{"compound": "YRe₂SiC", "space_group": "Cmcm, #63", "system": "migration of the silicon vacancy, path: the easiest", "method": "ML-r2SCAN on a learned potential's paths", "migration barrier [eV]": 2.12}
{"compound": "BaSm₂O₄", "space_group": "Pnma, #62", "system": "barium hopping between interstitial positions, ion charge: 2, path: the easiest", "method": "ML-HSE06 on a learned potential's paths", "migration barrier [eV]": 0.94}
{"compound": "CaInGe", "space_group": "P6₃/mmc, #194", "system": "calcium hopping between interstitial positions, path: the easiest", "method": "ML-r2SCAN on a learned potential's paths", "migration barrier [eV]": 0.73}
{"compound": "TiMo₂AgC₂", "space_group": "P6₃/mmc, #194", "system": "silver hopping between interstitial positions, path: the easiest", "method": "ML-r2SCAN on a learned potential's paths", "migration barrier [eV]": 0.08}